Neural-network predictions for possibly hypothetical materials.

ML-HSE06 predicts that LiAlAs2 (Pca21) has a high-frequency dielectric constant of 10.0.